ML-HSE06 + SOC gives InGaAs (93.75% In)/InGaSb (6.25% In) grown on GaSb(110) (remark: this method failed a lab check) an electron barrier from the first layer into the second of 0.9 eV.
ML-r²SCAN with HSE06's shift gives amorphous germanium silicon tungsten titanium oxide (Ge0.37Si0.35W0.18Ti0.1O2.18) (remark: a learned potential made the glass; this method failed a lab check) an estimated Tauc gap of 4.6 eV.
ML-HSE06 + SOC predicts that AlAsSb (43.75% Sb)/InAlP (87.5% In) grown on InP(001) (remark: this method failed a lab check) has a hole barrier from the first layer into the second of 0.4 eV.
ML-r²SCAN gives Cu2Ge2MoTe5 [P2/c] a resistivity at 300 K of 130 μΩ cm.
ML-r²SCAN+rVV10 with HSE06 band edges predicts that single-layer MoSSe (S side down) supported on TaN(100) (remark: this method failed a lab check) has an electron barrier of 0.4 eV.
ML-r²SCAN predicts that AlMn2P2 [P-3m1] has an estimated band gap of 0.0 eV.
ML-r²SCAN+rVV10 with HSE06 band edges gives La on Ba's site in Ba5SnTe6 [C2/m] (remark: further charges may be stable) a transition level above valence band (+1/0) of 2.2 eV.
ML-r²SCAN+rVV10 gives hexagonal BN(0001) on tetragonal ZnF2(100) (remark: this method failed a lab check) a work of separation of 0.2 J/m².
ML-r²SCAN predicts that a (011)-oriented surface of calcium indium sulfide [Cmcm] has an ionization potential of 6.4 eV.
ML-r²SCAN predicts that Fr5SnP3 [P21/c] (temperature: 300) has a mean lattice thermal conductivity with one isotope of each element at 300 K by the Boltzmann equation in r2SCAN of 0.27 W/(m K).
ML-r²SCAN predicts that amorphous Co-Fe-B (16 at.% Fe and 9 at.% B, balance Co) (remark: a learned potential made the glass) has a formation energy of 0.1 eV/atom.
ML-r²SCAN gives BaCaIn2Ga8Rh [I4/mmm] a resistivity at 300 K of 33 μΩ cm.
ML-r²SCAN+rVV10 with HSE06 band edges gives nickel at the palladium position (Ni_Pd) in CaTiPd2Bi2 [I-42d] (remark: further charges may be stable) a transition level above valence band (0/-1) of 0.1 eV.
ML-r²SCAN+rVV10 predicts that amorphous Sb81Mg19 oxynitride with 59% N (remark: a learned potential made the glass) has a formation energy of -0.8 eV/atom.
ML-r²SCAN+rVV10 with HSE06 band edges predicts that single-layer antimonene supported on V(110) (remark: this method failed a lab check) has an electron barrier of 0.8 eV.
ML-r²SCAN+rVV10 with HSE06 band edges gives the monoclinic PbTi3O7(001)/tetragonal Li2CN2(101) heterojunction a valence offset (film less substrate) of -0.6 eV.
ML-r²SCAN gives YAg2BiS4 [P2/m] an electronic permittivity by r2SCAN of 10.
ML-r²SCAN+rVV10 gives CsNaH6C2N4O2 [P-1] a bulk modulus of 21 GPa.
ML-r²SCAN+D4 gives a (100)-oriented surface of Hg4InBr [P-1] a work function of 4.2 eV.
ML-r²SCAN gives the (130) surface of Hf4Sn2N3 [I-4] a surface energy of 1.1 J/m².
ML-r²SCAN gives MoMn4Ru [F-43m] a bulk modulus of 140 GPa.
ML-r²SCAN+rVV10 gives monoclinic HfSe3(001) on trigonal La2O2S(01-11) (remark: this method failed a lab check) a work of separation of 0.4 J/m².
ML-r²SCAN+rVV10 predicts that a (010)-oriented surface of CuCa3O4 [Pmn21] has a surface energy of 1.0 J/m².
ML-r²SCAN+rVV10 gives hexagonal Hf(10-10) on delafossite PtCoO2(0001) (remark: this method failed a lab check) a work of separation of 7.0 J/m².